Formula & Symmetry & System & Functional & Remark & Result \\
\hline
cubic Fe4P12S & Im-3, No. 204 & - & ML-r²SCAN & - & estimated bandgap energy 0.00 eV \\
monolayer PtS2 on IrTe2 & - & - & ML-r2SCAN+rVV10 with HSE06 band edges & this method failed a lab check & n-type Schottky barrier 0.86 eV \\
tetragonal CoCs2F10IrSr & P4/nmm, No. 129 & neutral fluorine monovacancy (VF), F-rich & ML-r²SCAN & - & ΔEf 4.10 eV \\
film of TeO2 (110) (P4_12_12) on SnS (100) (Pnma) & - & - & ML-r2SCAN+rVV10 with HSE06 band edges & - & hole barrier from TeO2 into SnS -1.74 eV \\
C2/m NbAs2(20-1) on Pm-3m BaSnO3(100) & - & - & ML-r2SCAN+rVV10 with HSE06 band edges & this method failed a lab check & n-type Schottky barrier -0.20 eV \\
tetragonal Y14Ta4TcN23 (yttrium tantalum technetium nitride) & P4/mmm, No. 123 & - & ML-r2SCAN+rVV10 & - & B0 182 GPa \\
rhombohedral F6GeRe & R-3, No. 148 & - & ML-r²SCAN & - & estimated bandgap energy 2.46 eV \\
orthorhombic ordered BaSe0.5S0.5 & Pmmn, No. 59 & - & ML-r2SCAN+rVV10 & - & valence-band hole effective mass 0.88 m0 \\
tetragonal CuGeSb2 & P-4m2, No. 115 & (112) surface & an ML model of the study of adsorption in HSE06 (starting from r2SCAN+rVV10's structures) & - & HSE06-calculated oxygen adsorption energy ΔE_O 0.83 eV \\
rock salt-type LiCl (110)–Ni (111) interface & - & - & ML-r2SCAN+rVV10 & this method failed a lab check & ideal work of separation (W_sep) 0.68 J/m² \\
MgMn2(BO3)2 & R3 & at 300 K & ML-r2SCAN+U & - & phonon thermal conductivity of the isotopically pure crystal 5.1 W/(m K) \\
rhombohedral Ca2Hf7O16 (calcium hafnium oxide) & R-3, No. 148 & calcium vacancy diffusion, ion charge: 2, path: the easiest & ML-r2SCAN on a learned potential's paths & - & E_mig 1.35 eV \\
R-3m B13C2(0001) on P213 ZrOS(110) & - & - & ML-r2SCAN+rVV10 with HSE06 band edges & this method failed a lab check & n-type Schottky barrier 0.95 eV \\
C14 Ni3SiW2 & - & (0001) surface & an ML model of the study of adsorption in HSE06+D4 (starting from r2SCAN's structures) & - & oxygen adsorption energy E_ads at the HSE06-D4 level -1.14 eV \\
hexagonal titanium (Ti) & P6_3/mmc, No. 194 & dilute Ag impurity & ML-r²SCAN & - & solution enthalpy referenced to the pure solute element 0.43 eV \\
tetragonal Ca4I2Se3 & I-4m2, No. 119 & - & ML-r2SCAN+rVV10 & - & enthalpy of formation -2.05 eV per atom \\
triclinic C6H14N4O6Zn & P-1, No. 2 & - & ML-r2SCAN+rVV10 & - & enthalpy of formation -0.59 eV per atom \\
RuAl(110) on ZnWO4(010) (wolframite structure) & - & - & ML-r2SCAN+rVV10 with HSE06 band edges & - & n-type Schottky barrier 0.50 eV \\
triclinic C2H6N8O5 & P-1, No. 2 & (100) surface & ML-r²SCAN & - & IP 6.88 eV \\
tetragonal intermetallic VMnGa5 & P4/mbm, No. 127 & - & ML-r²SCAN & - & enthalpy of formation -0.18 eV per atom \\
Nb2CS2/single-layer PtSe2 & - & - & ML-r2SCAN+rVV10 with HSE06 band edges & this method failed a lab check & n-type Schottky barrier 1.39 eV \\
trigonal ordered Zr0.25Ti0.75Zn2 & P3m1, No. 156 & - & ML-r²SCAN & - & estimated bandgap energy 0.00 eV \\
TiTc (110) (Pm-3m)/AlN (10-10) (P6_3mc) interface & - & - & ML-r2SCAN+rVV10 with HSE06 band edges & this method failed a lab check & n-type Schottky barrier 2.69 eV \\
hexagonal Fe2TiSb (iron titanium antimonide) & P6_3/mmc, No. 194 & iron interstitial migration, path: the easiest & ML-r2SCAN on a learned potential's paths & - & E_mig 0.70 eV \\